Surrogate-model predictions

Formula & Space group & System & Functional & Migration barrier [eV] \\
\hline
Y2O3 & Ia-3 & As migration by the vacancy mechanism, bixbyite, on O's site, paired with a vacancy of O, charge -1 & estimated r²SCAN & 2.96 \\
ZnSe & F-43m, cubic & $\mathrm{Va_{Zn}}$-mediated $\mathrm{C_{Zn}}$ diffusion, zinc-blende, net charge 0 & estimated r²SCAN & 2.25 \\
AlAs & F-43m, cubic & W hopping between interstitial positions, zinc-blende, net charge 0 & ML-predicted r²SCAN & 1.53 \\
Ir & Fm-3m, cubic & He hopping between interstitial positions, fcc & ML-estimated r²SCAN & 0.39 \\
Ni & Fm-3m, cubic & $\mathrm{Va_{Ni}}$-mediated $\mathrm{Hf_{Ni}}$ diffusion, fcc & ML-predicted r²SCAN & 1.43 \\
Si & Fd-3m, cubic & Cr hopping between interstitial positions, diamond-cubic, triply positive & ML-r²SCAN & 1.21 \\
TiSi$_2$ & Fddd, orthorhombic & $\mathrm{Va_{Si}}$-mediated $\mathrm{Mn_{Si}}$ diffusion, C54 & surrogate r²SCAN & 1.23 \\
ZrO$_2$ & P4$_2$/nmc, tetragonal & $\mathrm{Va_{O}}$-mediated $\mathrm{Cl_{O}}$ diffusion, tetragonal, singly positive & surrogate HSE06 & 2.54 \\
HfO$_2$ & P2$_1$/c, monoclinic & $\mathrm{Va_{Hf}}$-mediated $\mathrm{Cu_{Hf}}$ diffusion, monoclinic, net charge -6 & estimated r²SCAN & 2.43 \\
BAs & F-43m, cubic & $\mathrm{Va_{B}}$-mediated $\mathrm{Sr_{B}}$ diffusion, zinc-blende, doubly positive & ML-HSE06 & 3.59 \\
C & Fd-3m & Ca migration by the vacancy mechanism, diamond-cubic, on C's site, paired with a vacancy of C, charge +2 & ML-predicted r²SCAN & 7.03 \\
InGaZnO$_4$ & P2/m, monoclinic & Sr hopping between interstitial positions, ordered crystalline, doubly positive & ML-predicted HSE06 & 1.22 \\
ZnTe & F-43m, cubic & Si hopping between interstitial positions, zinc-blende, doubly positive & ML-estimated r²SCAN & 0.71 \\
BN & F-43m, cubic & Cr hopping between interstitial positions, zinc-blende, net charge 0 & estimated HSE06 & 2.32 \\
ordered In$_{0.5}$Ga$_{0.5}$As & P-4m2, tetragonal & Au hopping between interstitial positions, ordered zinc-blende, singly negative & surrogate HSE06 & 0.59 \\
Sc$_2$O$_3$ & Ia-3, cubic & W hopping between interstitial positions, bixbyite, net charge +4 & estimated HSE06 & 2.41 \\
CdTe & F-43m & Sc migration by the interstitial mechanism, zinc-blende, charge +1 & surrogate r²SCAN & 0.9 \\
TiO$_2$ & P4$_2$/mnm, tetragonal & Ta hopping between interstitial positions, rutile, net charge +5 & ML-estimated r²SCAN & 1.34 \\
SiO$_2$ & P3$_2$21, trigonal & Ga hopping between interstitial positions, α-quartz, singly positive & estimated HSE06 & 0.35 \\
ZnS & F-43m, cubic & $\mathrm{Va_{Zn}}$-mediated $\mathrm{Si_{Zn}}$ diffusion, zinc-blende, net charge 0 & surrogate HSE06 & 2.12 \\
GaSb & F-43m, cubic & $\mathrm{Va_{Ga}}$-mediated $\mathrm{Ca_{Ga}}$ diffusion, zinc-blende, doubly positive & ML-predicted r²SCAN & 1.79 \\
TiN & Fm-3m & Ni migration by the vacancy mechanism, rock-salt, on N's site, paired with a vacancy of N & surrogate r²SCAN & 3.47 \\
Ge & Fd-3m & Mn migration by the interstitial mechanism, diamond-cubic, charge 0 & estimated r²SCAN & 0.31 \\
InP & F-43m, cubic & Ni hopping between interstitial positions, zinc-blende, net charge 0 & surrogate r²SCAN & 0.73 \\
SiC & P63mc & Mo migration by the vacancy mechanism, 4H, on C's site, paired with a vacancy of C, charge +2 & ML-predicted r²SCAN & 5.22 \\
YF3 & Pnma & I migration by the vacancy mechanism, orthorhombic, on F's site, paired with a vacancy of F, charge +1 & estimated r²SCAN & 1.36 \\
MgO & Fm-3m, cubic & C hopping between interstitial positions, rock-salt, doubly negative & ML-predicted r²SCAN & 2.13 \\
BeO & P63mc & Ti migration by the interstitial mechanism, wurtzite, charge +1 & ML-predicted HSE06 & 1.53 \\
Al$_2$O$_3$ & R-3c, rhombohedral & $\mathrm{Va_{Al}}$-mediated $\mathrm{Re_{Al}}$ diffusion, corundum, singly positive & surrogate r²SCAN & 3.19 \\
LiTaO$_3$ & R3c, rhombohedral & Pd hopping between interstitial positions, rhombohedral, net charge 0 & ML-r²SCAN & 0.8 \\
GaP & F-43m & Co migration by the interstitial mechanism, zinc-blende, charge +2 & surrogate HSE06 & 0.74 \\
AlN & P6$_3$mc, hexagonal & $\mathrm{Va_{Al}}$-mediated $\mathrm{Ta_{Al}}$ diffusion, wurtzite, singly negative & ML-estimated r²SCAN & 3.04 \\